# A fitted model's guesses for materials that may not exist (not first-principles results)

compound, space group, functional, remark, estimated band gap [eV]
CoBiO3, #2, ML-GW (G₀W₀@r2SCAN), -, 1.9
H16C8SeN2O6, P21, ML-DFT-HSE06, -, 5.2
ordered Sr0.2Ca0.6Ba0.2O, #160, ML-DFT-HSE06, -, 4.4
Ga3In3TeSe5F6, #2, ML-DFT-HSE06, -, 2.1
RuCoSrRaO6, #216, ML-DFT-HSE06, -, 2.1
V2Se5, #122, ML-GW (G₀W₀@r2SCAN), -, 1.1
LaSeI, #59, ML-DFT-HSE06, -, 3.4
Cd5Si2N6, P21212, ML-DFT-HSE06, -, 1.3
Rb3Ba6Na3Sb2As4, Cm, ML-DFT-HSE06, -, 1.4
Sn3ZrO8, #3, ML-DFT-HSE06, -, 4.0
NdAgO2, #19, ML-GW (G₀W₀@r2SCAN), 4f levels left out, 3.5
GaAsHBr, #31, ML-DD-RSH-CAM with spin-orbit coupling, -, 2.8
ZrSrF6, #67, ML-DFT-HSE06, -, 8.7
Sc2Lu2C3, #199, ML-HSE06+D3, -, 1.1
WCaRb2Te4, #10, ML-DFT-HSE06, -, 0.2
NaMg3I4Cl3, P63/mmc, ML-DFT-HSE06, -, 4.5
C3K4O2N2, #15, ML-DD-RSH-CAM, -, 7.7
TiLiI4, #10, ML-DFT-HSE06, -, 2.1
Sn16H16Hf2O4Cu, #13, ML-DFT-HSE06, -, 0.0
Ni2Sc4HfGd2As3, #25, ML-DFT-HSE06, -, 0.0
Cs2BiAsBr8, Immm, ML-DD-r2SCANH with spin-orbit coupling, -, 3.1
AgInC2O6, #148, ML-G0W0 with spin-orbit coupling, -, 5.0
Cs7Ba4Na14SnSb11, P-1, ML-GW (G₀W₀@r2SCAN), -, 1.5
HgSrO2, #38, ML-DFT-HSE06, -, 2.9
PaInRa2O6, #225, ML-DFT-HSE06, -, 5.3
MnMg3Te4, #215, ML-GW (G₀W₀@HSE06), -, 3.9
InMg8Cu15P8Se32, #3, ML-HSEsol, -, 1.5
FrH2SeBr, Pmma, ML-DFT-HSE06, -, 4.5
Sr2NbGeB4O12, #148, ML-DFT-HSE06, -, 2.1
PdFr2O2, #71, ML-GW (G₀W₀@r2SCAN), -, 2.7
Zn3TeSe2, #156, ML-evGW0, -, 1.9
Ba2CoAs2O8, #14, ML-DFT-HSE06, -, 4.6